| crystal | space group | functional | result |
|---|---|---|---|
| Zr₄ON₃ | Cmmm, orthorhombic | ML-r2SCAN | plasma energy ħω_p 5.97 eV |
| ZrTa₂Ga₂ | P4/mbm, tetragonal | ML-r2SCAN | plasma energy ħω_p 4.26 eV |
| Ti2NH | Fd-3m | ML-r²SCAN, from the Fermi surface | mean intraband plasma frequency 3.22 eV |
| Ti2VW2 | P4/mbm | ML-r2SCAN | plasma energy ħω_p 3.19 eV |
| Sc3YFe8 | R3m | ML-r2SCAN | plasma energy ħω_p 3.13 eV |
| IrNi₂Pd | P4/mmm, tetragonal | ML-r2SCAN | plasma energy ħω_p 5.53 eV |
| Nd2Re3Sn5 | P4/mnc | ML-r2SCAN | plasma energy ħω_p 1.82 eV |
| NiRhF | P2/m, monoclinic | ML-r2SCAN | plasma energy ħω_p 4.02 eV |
| TiV₆Al | P1, triclinic | ML-r2SCAN | plasma energy ħω_p 1.95 eV |
| Mg₄Ag₂In | R3̄m, rhombohedral | ML-r2SCAN | plasma energy ħω_p 6.40 eV |
| CaAgAu2Pd4 | Cm | ML-r2SCAN | plasma energy ħω_p 4.22 eV |
| YPd₁₆Ru₄Rh₄ | C2/m, monoclinic | ML-r2SCAN | plasma energy ħω_p 3.46 eV |
| Hf₆Zn₁₀In₂Ga₄Au₃ | P4/mbm, tetragonal | ML-r2SCAN | plasma energy ħω_p 3.08 eV |
| Sc₂NiZn | Fm3̄m, cubic | ML-r2SCAN | plasma energy ħω_p 4.92 eV |
| Co8Ge3MoSe12S4 | P63/mmc | ML-r2SCAN | plasma energy ħω_p 0.97 eV |
| TiAgZn₄ | P4/mmm, tetragonal | ML-r2SCAN | plasma energy ħω_p 5.01 eV |
| InCuAg₃Au | P3̄m1, trigonal | ML-r2SCAN | plasma energy ħω_p 7.54 eV |
| Sc₄AuGa₃ | Pm, monoclinic | ML-r²SCAN+rVV10 | plasma energy ħω_p 2.76 eV |
| Mg₉Cu₅Ge₆Rh₁₅ | Cmmm, orthorhombic | ML-r2SCAN | plasma energy ħω_p 3.61 eV |
| RhGd₆Zn | C2/m, monoclinic | ML-r2SCAN | plasma energy ħω_p 2.03 eV |
| Zr₂RuPd₉ | P4/mmm, tetragonal | ML-r2SCAN | plasma energy ħω_p 2.98 eV |
| Sc₃Ni₈Cu | R3m, rhombohedral | ML-r2SCAN | plasma energy ħω_p 2.95 eV |
| CaLaGe₃ | Fmmm, orthorhombic | ML-r2SCAN | plasma energy ħω_p 2.39 eV |
| La₅MgGa₄ | P4/mmm, tetragonal | ML-r2SCAN | plasma energy ħω_p 2.84 eV |
| La₂Ga₂Sn₃ | C2/m, monoclinic | ML-r2SCAN | plasma energy ħω_p 3.38 eV |
| BaYGaTa | Amm2, orthorhombic | ML-r2SCAN | plasma energy ħω_p 2.41 eV |
| LaGe₂Sn | Pnma, orthorhombic | ML-r2SCAN | plasma energy ħω_p 3.27 eV |
| Ca₃Zn₃Si | C2/m, monoclinic | ML-r2SCAN | plasma energy ħω_p 2.98 eV |
| Hf₃Th₉As₁₆ | R3m, rhombohedral | ML-r²SCAN+rVV10 | plasma energy ħω_p 1.32 eV |
| La4FeCSb | Cmcm | ML-r2SCAN | plasma energy ħω_p 1.99 eV |
| Hf₅ZrFe₆ | Cmmm, orthorhombic | ML-r2SCAN | plasma energy ħω_p 3.59 eV |
| LuMg2CuPd4 | P3 | ML-r2SCAN | plasma energy ħω_p 4.89 eV |